Machine-learning estimates, not calculations

estimated HSE predicts that a tungsten atom occupying an aluminum lattice site paired with an yttrium atom occupying an aluminum lattice site in wurtzite aluminium nitride (No. 186) has a pair binding energy for W_Al^- + Y_Al^0 → (W_Al–Y_Al)^- (positive = bound) of 0.4 eV.
ML-estimated HSE gives Sn on La's site next to Y on La's site in hexagonal La2O3 (P-3m1) a pair binding energy for Sn_La^3- + Y_La^0 → (Sn_La–Y_La)^3- (positive = bound) of 0.15 eV.